Formula; Symmetry; System; Theory; Remark; Result
Ta0.53Y0.47O2.03 glass; -; -; ML-r2SCAN meta-GGA; a learned potential made the glass; static k value 19.3
WCsO3; Pm-3m; (211) surface; ML-r²SCAN+rVV10; -; WF 2.68 eV
crystalline MoZrC2/amorphous HfO2 stack, with 2 O/nm² at the interface; -; -; ML-r2SCAN meta-GGA; a learned potential made the glass; work per unit area to separate the interface without relaxation 3.39 J m-2
NaGaBi; Pnma; (101) surface; ML-r²SCAN+rVV10; -; WF 3.21 eV
Hf5Sn3 contact on c-BN (001); -; -; ML-r²SCAN with HSE06 band edges; this method failed a lab check; ΦBn 3.03 eV
RhAl; R-3m; (01-12) surface; ML-r²SCAN+rVV10; -; WF 4.68 eV
Hf3Te2; I4/mmm; (001) surface; ML-r²SCAN+rVV10; -; WF 3.97 eV
amorphous SiO2/HfO2 stack with an oxide layer whose cations are 75% zirconium and 25% vanadium; -; -; ML-r2SCAN meta-GGA; "a learned potential made the glass; this method failed a lab check; the HfO2 is largely crystalline"; threshold voltage shift ΔVth -0.144 V
Sn (101)/ML SnS2 junction; -; -; ML-r²SCAN+rVV10; -; energy per unit area to separate the interface into unrelaxed slabs 0.53 J m-2
Ti4Ni2O; Fd-3m; neutral O vacancy, O-rich; ML-r2SCAN meta-GGA; -; E_f 6.34 eV
Cu(001) on Ta-ended TaB2(0001) (aluminium diboride structure); -; -; ML-r²SCAN+rVV10; this method failed a lab check; work of interfacial separation per unit area 4.46 J m-2
CdTb2SrO4F2; Pmn2_1; -; ML-r2SCAN meta-GGA; without LO-TO splitting; highest optical phonon frequency at Γ 597 cm⁻¹
N44H26; P-3m1; -; ML-r²SCAN+rVV10; -; mh 10.9 m₀
VCu3S4; P-43m; interstitial H atom; ML-r²SCAN with HSE06 band edges; further charges may be stable; trap level Et − Ev (0/-) 1.69 eV
amorphous Hf52Si48 oxynitride with 23% N; -; -; ML-r²SCAN+rVV10; a learned potential made the glass; elastic modulus (E) 127 GPa
silicon zirconium oxynitride glass (Si0.92Zr0.08O0.152N1.232); -; -; ML-r²SCAN with HSE06's shift; "a learned potential made the glass; this method failed a lab check"; estimated Tauc gap 3.63 eV